A fitted model's guesses for real and hypothetical materials (not calculations)

Calculations on C12H15N3O2 (space group Cc) with ML-r²SCAN yield a r2SCAN gap without the coupling of 3.53 eV.

Calculations on CsNbGeO4 (space group P21/m, #11) with ML-r²SCAN yield a r2SCAN gap without the coupling of 3.31 eV.

Calculations on Be3SiPS2Cl3 (space group Fmm2, #42) with ML-r²SCAN yield a r2SCAN gap without the coupling of 3.32 eV.

Calculations on CH5NaO6As2 (space group P21/c, #14) with ML-r²SCAN yield a r2SCAN gap without the coupling of 5.00 eV.

With ML-r²SCAN, we obtain for Zn4B6O12Se (space group Cc, #9) a r2SCAN gap without the coupling of 4.91 eV.

With ML-r²SCAN, we obtain for Ba4N2ICl (space group Fmm2, #42) a r2SCAN gap without the coupling of 1.33 eV.

Calculations on CeP2O6F2 (space group P-3m1, #164) with ML-r²SCAN yield a r2SCAN gap without the coupling of 1.62 eV.

Calculations on Li6SeS2 (space group C2/m) with ML-r²SCAN yield a r2SCAN gap without the coupling of 3.55 eV.

Calculations on C4O4S3 (space group Pbcn, #60) with ML-r²SCAN yield a r2SCAN gap without the coupling of 2.28 eV.

Calculations on Rb6UW2Se6O6 (space group P21/c, #14) with ML-r²SCAN yield a r2SCAN gap without the coupling of 1.29 eV.

Calculations on CsNpV2O8 (space group P-3m1) with ML-r²SCAN yield a r2SCAN gap without the coupling of 1.24 eV.

With ML-r²SCAN, we obtain for K3AsH6 (space group P21/c, #14) a r2SCAN gap without the coupling of 3.03 eV.

Calculations on BaZr4(AsO4)6 (space group R-3) with ML-r²SCAN yield a r2SCAN gap without the coupling of 5.27 eV.

Calculations on Ra4Pd4O11 (space group P1, #1) with ML-r²SCAN yield a r2SCAN gap without the coupling of 1.22 eV.

With ML-r²SCAN, we obtain for C8H4FP3O3 (space group P-1, #2) a r2SCAN gap without the coupling of 3.23 eV.

Calculations on Lu7ScTa8O32 (space group C2, #5) with ML-r²SCAN yield a r2SCAN gap without the coupling of 4.57 eV.

With ML-r²SCAN, we obtain for TlHO3 (space group P4/m, #83) a r2SCAN gap without the coupling of 1.00 eV.

Calculations on CePH (space group F-43m, #216) with ML-r²SCAN yield a r2SCAN gap without the coupling of 0.74 eV.

With ML-r²SCAN, we obtain for CsCu(SF4)2 (space group P-1) a r2SCAN gap without the coupling of 1.82 eV.

Calculations on NaZn(SO4)F (space group Pnma, #62) with ML-r²SCAN yield a r2SCAN gap without the coupling of 5.13 eV.

With ML-r²SCAN, we obtain for Cs2FrAcCl6 (space group C2/m, #12) a r2SCAN gap without the coupling of 5.50 eV.

Calculations on CsK2LaBr6 (space group R3, #146) with ML-r²SCAN yield a r2SCAN gap without the coupling of 4.65 eV.

With ML-r²SCAN, we obtain for Rb4PtI12BrCl5 (space group I4) a r2SCAN gap without the coupling of 0.92 eV.

Calculations on Na2CdSiSe2S2 (space group C2, #5) with ML-r²SCAN yield a r2SCAN gap without the coupling of 2.65 eV.

Calculations on Fr2RbAcCl6 (space group C2/m, #12) with ML-r²SCAN yield a r2SCAN gap without the coupling of 5.52 eV.

Calculations on YBi3Se6 (space group P21/m, #11) with ML-r²SCAN yield a r2SCAN gap without the coupling of 1.18 eV.

Calculations on W18H20P2S2 (space group P-1, #2) with ML-r²SCAN yield a r2SCAN gap without the coupling of 0.48 eV.

Calculations on LaZnInTe3 (space group Pnma, #62) with ML-r²SCAN yield a r2SCAN gap without the coupling of 1.08 eV.

With ML-r²SCAN, we obtain for Ca5As3Cl (space group P63/mcm, #193) a r2SCAN gap without the coupling of 0.84 eV.

Calculations on IrAsO4 (space group C2/c) with ML-r²SCAN yield a r2SCAN gap without the coupling of 1.27 eV.

Calculations on Nb2Co2SnSb (space group Pm) with ML-r²SCAN yield a r2SCAN gap without the coupling of 0.67 eV.

With ML-r²SCAN, we obtain for Mg3In4Sb3As3 (space group I-42m, #121) a r2SCAN gap without the coupling of 0.46 eV.